Estimated by a model fitted to DFT

polar orthorhombic HfO2, F on O's site next to P on O's site
functional: ML-predicted HSE06
binding energy (positive if they attract) (F_O(+1) + P_O(+3) → F_O–P_O(+4)): -0.23 eV

zinc-blende InP, complex of substitutional Ca on the In sublattice and an extra, interstitial K atom
functional: ML-predicted HSE06
defect-pair binding energy for Ca_In(-1) + K_i(+1) → Ca_In–K_i(0): 0.44 eV

silicon, Ag_Si substitution next to an extra, interstitial chromium atom
functional: ML-estimated HSE06
neutral-state association energy: 1.76 eV

tetragonal SrTiO3, Si_O substitution next to interstitial Ni
functional: estimated HSE06
binding energy at E_F = the conduction band's bottom: 0.54 eV